Surrogate-model predictions for materials that may not exist (not simulated directly):

Formula  Space group  Method  CBM effective mass [m₀]
Zn2SbTe3AuSe3O9  P-1, triclinic  ML-r²SCAN+rVV10  1.4
Sr4HfTiO8  P4/mbm, tetragonal  ML-DFT-r2SCAN  1.0
CaNb4O11  P6322  ML-DFT-r2SCAN  3
SrCa2Bi2  P-3m1, trigonal  ML-r²SCAN+rVV10  0.6
C14H10ClNO2  P-1  ML-r²SCAN+rVV10  7
Pu2MnInF9  P-1, triclinic  ML-r²SCAN+U  27
CuP4Se3Cl  P21/c, monoclinic  ML-r²SCAN+rVV10  1.8
calcium magnesium tungstate (Ca2MgWO6)  R3, rhombohedral  ML-r²SCAN+U  3
Na2Li2Sn5N6  C2/m  ML-r²SCAN+rVV10  0.5
Fe2Rh2Se3O3  R-3, rhombohedral  ML-DFT-r2SCAN  4
Li2Mg3Zn3Cd2In10Cl30  P-1, triclinic  ML-DFT-r2SCAN  1.3
(C12H10O4Si2)Cl2  C2, monoclinic  ML-r²SCAN+rVV10  4